Q: What does ML-r²SCAN give for CaLaSi2 [Pmma]?
A: The modulus of elasticity is 107 GPa.

Q: What does ML-r2SCAN+rVV10 give for Au2AsB2 [No. 166]?
A: The interband contribution to ε2 at 1.5 eV is 19.

Q: What does ML-r²SCAN give for CuGaSeTe [No. 9]?
A: The maximum squared thickness-shear coupling factor is 0 %.

Q: What does ML-r2SCAN+rVV10 give for C8H6F3IO6Se [No. 2]?
A: The hole density-of-states effective mass is 8 m0.